Wherever a method is named below, the value is a machine-learned estimate of what it would give, not a calculation or measurement. Some random noise has been added.

Using ML-r2SCAN+rVV10, we find that the work of separation for the Fe(110)/Co-ended CoSi(111) boundary decorated with P at a dose of 3.0e14 cm^-2 (remark: this method has passed no lab check, and failed one on pairs that react) is 2.9 J/m².
This section concerns Fe(110)/Zr-ended ZrB$_{2}$(0001) with an amount of S equivalent to 0.67 ML between film and substrate (remark: this method has passed no lab check, and failed one on pairs that react), whose relaxed work of adhesion in ML-r2SCAN+rVV10 is 2.8 J/m².
For a system consisting of the TiN(001)/La-ended La$_{2}$SiO$_{5}$(010) boundary decorated with 8.1e14 N atoms per square centimetre (remark: this method failed a lab check: a work of adhesion's change between two substrates), the ML-r2SCAN+rVV10 relaxed interfacial work of separation is 1.0 J/m².
The relaxed interfacial work of separation obtained with ML-DFT-r2SCAN for Pt(111) on CaF$_{2}$(111) with P at 0.62 monolayer coverage where the two meet (remark: not checked against measurements) is about 0.09 J/m².
What does ML-r2SCAN+rVV10 give for the separation energy per unit area (after relaxation, impurity kept on the side that minimizes the energy) of the Nb(110)/baddeleyite-structured HfO$_{2}$($\bar{1}$11) interface after the addition of P at a dose of 8.0e14 cm^-2 (remark: this method failed a lab check: a work of adhesion's change between two substrates)? about 0.9 J/m².
If ML-DFT-r2SCAN is used for the Pt(111)-on-LaInO$_{3}$(001) interface carrying O at an areal density of 12.3 nm^-2 (remark: not checked against measurements), the resulting relaxed separation energy per unit area is 0.88 J/m².
In the case of the Nb(110)/Ti$_{2}$N(111) stack with a sheet density of 1.3e15 C atoms per cm² between the layers (remark: this method has passed no lab check, and failed one on pairs that react), the relaxed work of separation (impurity left on the energetically preferred surface) from ML-r2SCAN+rVV10 is 3.06 J/m².
At the ML-r2SCAN+rVV10 level, the relaxed work of separation for the interface between Sn(100) and NbC(001) containing 1/3 ML of C (remark: this method has passed no lab check, and failed one on pairs that react) is 1.4 J/m².
For the relaxed work of separation (impurity left on the energetically preferred surface) of an overlayer of Mo(110) on Mo$_{2}$N(001) with 9.2 atoms/nm² of H at the buried interface (remark: this method has passed no lab check, and failed one on pairs that react), ML-r2SCAN+rVV10 yields 3.19 J/m².
